ML-DFT-r2SCAN gives tetragonal BeMnGa4Se8 (P-4) a formation energy of -0.78 eV/atom.
ML-DFT-r2SCAN gives hexagonal ScHf3N2 (P63/mmc) a formation energy of -1.33 eV/atom.
ML-r2SCAN with HSE06's shift gives a-Y-La-Nb-O (cation ratio Y:La:Nb = 84:10:6) (remark: a learned potential made the glass; this method failed a lab check) an estimated Tauc gap of 4.72 eV.
ML-DFT-r2SCAN gives monoclinic Ni5Si (C2/m) a formation energy of -0.24 eV/atom.
ML-DFT-r2SCAN gives a film of crystalline NiTa on a-HfO2 (remark: a learned potential made the glass; this method failed a lab check) an effective work function of 3.95 eV.
ML-DFT-r2SCAN predicts that Cu at infinite dilution in hexagonal Re (P63/mmc) has a heat of solution from its element of 0.74 eV.
ML-DFT-HSE06 predicts that Ca on Sr's site in SrHfO3 (Pnma) (remark: further charges may be stable) has a transition level above valence band (+1/0) of 0.68 eV.
ML-DFT-r2SCAN predicts that the (110) cubic Mo6SnAl surface (Pm-3) has a surface energy of 2.74 J/m2.
ML-DFT-r2SCAN predicts that the (001) surface of Tl2Zr(SeO3)2F2 (Pm) (from the bulk band edges) has an ionization energy of 6.15 eV.
ML-r2SCAN+rVV10 gives a-(Hf0.76Si0.24)O2 (remark: a learned potential made the glass) a Young's modulus of 125 GPa.
ML-DFT-r2SCAN gives a-Co-B-P (38 at.% B and 15 at.% P, balance Co) (remark: a learned potential made the glass; the modulus is about 15% above a fully relaxed glass's) a Young's modulus of 200 GPa.
ML-r2SCAN+rVV10 gives the orthorhombic perovskite-structured LaInO3 (010)/Fe (110) interface (remark: this method failed a lab check) a work of separation of 2.78 J/m².